formula & symmetry & method & estimated E$_{g}$ [eV] \\
\hline
SrNi2Al2N4 & Cm & ML-DD-r²SCANH with spin-orbit coupling & 1.87 \\
TaFeNi$_{15}$O$_{20}$ & P$\bar{1}$ & ML-HSE06 & 1.82 \\
Be$_{2}$GeBi$_{3}$Sb$_{3}$S$_{13}$ & P$\bar{1}$ & ML-HSE06 & 2.09 \\
Sc$_{2}$Al$_{2}$O$_{7}$ & P2$_{1}$/c & ML-G0W0 with spin-orbit coupling & 6.72 \\
RbNpTaH$_{2}$Cl$_{13}$ & P$\bar{1}$ & ML-HSE06 & 2.69 \\
Ba$_{8}$Pt$_{3}$OsO$_{16}$ & P4/mmm & ML-HSE06 & 0.39 \\
K$_{3}$CrF$_{6}$ & Fm$\bar{3}$m & ML-HSE06 & 5.93 \\
Cd$_{2}$(O$_{2}$)(OF)$_{2}$ & Cccm & ML-HSE06 & 2.52 \\
Ag$_{2}$GaAlSe$_{4}$ & I$\bar{4}$ & an ML model of an optimally tuned hybrid with spin-orbit coupling & 2.23 \\
GaMo$_{2}$ & Cmcm & ML-HSE06 & 0.00 \\
Cu$_{3}$AuTiTe$_{4}$ & P$\bar{4}$3m & ML-HSE06 & 1.59 \\
SrZnSe$_{2}$ & I$\bar{4}$2d & ML-HSE06 & 2.51 \\
strontium carbide (SrC$_{2}$) & Pna2$_{1}$ & ML-HSE06 & 3.53 \\
Ba$_{3}$Ta$_{2}$O$_{8}$ & Pc & ML-HSE06 & 5.33 \\
molybdenum dichloride dioxide (MoO$_{2}$Cl$_{2}$) & Cc & ML-GW (G0W0 from r²SCAN) & 4.11 \\
Mn2Cu2GaF12 & P-1 & ML-HSE06 & 2.02 \\